In place of calculations or measurements, all entries below give a machine-learned model's estimate of what the named method would yield. Some random noise has been added.

Entry for a film of V(110) on LaInO3(100) (orthorhombic perovskite structure) with 7.4 N atoms per square nanometre at the interface (remark: not checked against measurements): surrogate r2SCAN relaxed adhesion energy (work per area to split the interface, minimized over which surface keeps the impurity) = 1.5 J/m2.
Next is Al on a host lattice site at the Si(110) face beneath a layer of Be5Au (relaxed from COD 1510596) (remark: an idealized interface), where surrogate r2SCAN puts the interfacial segregation energy (energy at the preferred interface site, taking the semiconductor interior as zero) at -1.28 eV.
Within the surrogate r2SCAN+rVV10 approximation, the work of separation after relaxation for the Na(110)-on-rhombohedral perovskite-type LaAlO3(10-10) interface carrying a sheet density of 3.6e14 Mn atoms per cm² (remark: this method failed a lab check: a work of adhesion's change between two substrates) takes the value 0.8 J/m2.
As for Ba substituting for C next to the Ge-on-C substitution in diamond, the complex binding energy (sum of the two neutral formation energies minus that of the neutral pair) with surrogate HSE06 comes out at about -0.7 eV.
In surrogate r2SCAN, the relaxed interfacial work of separation associated with an overlayer of Ni(001) on TiN(001) (rock salt structure) with a sheet density of 5.0e14 Cr atoms per cm² at the buried interface (remark: not checked against measurements) is 3.0 J/m2.
The surrogate HSE06 data give the defect-defect binding energy for the W interstitial adjacent to Hf at an interstitial site in La2O3 (P-3m1) (remark: all defects neutral) as about 0.06 eV.
Question: For a single As atom replacing W as a nearest neighbour of an extra Fe atom between lattice sites in bulk 2H-WS2, what is the binding energy (cost of moving the two defects far apart, all species neutral) in surrogate HSE06? Answer: 1.9 eV.
In surrogate r2SCAN, the best-site segregation energy (interface minus semiconductor interior) associated with substitutional Bi on the Si site at the junction of Mo and SiGe(001) (remark: an idealized interface) is -1.5 eV.
The neutral binding energy (referenced to the two isolated neutral defects, positive if pairing is favoured) obtained with surrogate HSE06 for Re on the Ge sublattice and vanadium at an interstitial site on neighbouring sites in SiGe is 2.1 eV.
The surrogate r2SCAN functional places the best-site segregation energy (interface minus semiconductor interior) for Pd at an interstitial site in the interfacial region of amorphous Ta0.8B0.2O2.3/Si3Ge(001) (remark: an idealized interface; a learned potential made the glass) at -0.36 eV.
Modelling the defect in Ge (Fd-3m) made by adding the Au interstitial to the As2V cluster with surrogate HSE06, one finds that the trapping energy (energy released when the neutral cluster binds one more neutral interstitial) is 4.14 eV.
For a system consisting of Co(0001) on baddeleyite-type HfO2(111) with 1.2e15 atoms/cm² of Cl between them (remark: not checked against measurements), the surrogate r2SCAN work of separation after relaxation is 0.2 J/m2.
Surrogate HSE06 | W occupying one Si site as a nearest neighbour of Li at an interstitial site in SiC (P63mc) | neutral binding energy (referenced to the two isolated neutral defects, positive if pairing is favoured) | 2.31 eV
Here the neutral binding energy (referenced to the two isolated neutral defects, positive if pairing is favoured) for a pair of adjacent defects in bulk 2H-WSe2 comprising a single O atom replacing Se and C at a site normally held by Se is given by surrogate HSE06 as -0.28 eV.
Surrogate HSE06 puts the neutral complex binding energy for one Ni atom in an interstitial position with Be at a site normally held by Ge as its nearest neighbour in SiGe (F-43m) at 1.8 eV.
Using surrogate r2SCAN+rVV10, we find that the work of adhesion (energy per area to part the interface into relaxed surfaces, leaving the impurity where the energy is lower) for the interface between Ag(001) and Si-ended A15-type V3Si(111) containing 10.6 H atoms per square nanometre (remark: this method has passed no lab check, and failed one on pairs that react) is 1.6 J/m2.
For interstitial Li trapped by a monovacancy with two As substituted in its first shell in Ge (remark: all defects neutral), the surrogate HSE06 binding energy of the added interstitial is 1.8 eV.
